compound; space group; case; method; VBM depth below vacuum [eV]
K2Hf2O5; C2/m; (001)-oriented surface; ML-r²SCAN+rVV10; 5.18
Ba2SiS4; Pnma; (001) surface; ML-r2SCAN; 4.65
Ca5MgSe6; C2/m; (10-1)-oriented surface; ML-r²SCAN+rVV10; 5.07
Rb2Mg3Br8; C2/m; (100)-oriented surface; ML-r²SCAN+rVV10; 5.45
Ba3SiN3H; Cmce; (021)-oriented surface; ML-r²SCAN+rVV10; 1.96
BaLu2ZnO5; Pnma; (011)-oriented surface; ML-r2SCAN; 4.52
CsBSe3; P21/c; (101) surface; ML-r²SCAN+rVV10; 4.35
LiCuSi2B12; P-1; (100) surface; ML-r2SCAN; 4.40
MgGeO3 (magnesium metagermanate); P-1; (001)-oriented surface; ML-r2SCAN; 7.29
Fr2KNiF6; I4/mmm; (111)-oriented surface; ML-r²SCAN+U; 5.37
BaInI3; Pnma; (211)-oriented surface; ML-r²SCAN+D4; 5.44
Sr2SbF; P4/nmm; (001) surface; ML-r2SCAN; 3.25
Al(OH)O; Pca21; (010) surface; ML-r2SCAN; 5.62
Y2TiAg2Pd3O12; P21/c; (011)-oriented surface; ML-r2SCAN; 5.51
BaSrPb2O6; P1; (-111) surface; ML-r2SCAN; 5.71
Hf12O23; P1; (10-1)-oriented surface; ML-r²SCAN+rVV10; 3.82
CsTl3Br6; P21/c; (111) surface; ML-r²SCAN+rVV10; 6.29
KSrCaYTe4; R3m; (11-20)-oriented surface; ML-r2SCAN; 4.62
Sr6Sc2O8(NH2)F; C2; (100)-oriented surface; ML-r2SCAN; 3.48
RbNbO3; P63/mmc; (11-23) surface; ML-r2SCAN; 5.42
ZnPdO3; R3c; (11-20)-oriented surface; ML-r²SCAN+rVV10; 6.70
LiZnP (lithium zinc phosphide); F-43m; (110)-oriented surface; ML-r²SCAN+rVV10; 4.20
ZrIr2Se6; C2/c; (130)-oriented surface; ML-r2SCAN; 5.31
AgAsS3; C2/m; (110) surface; ML-r²SCAN+rVV10; 5.71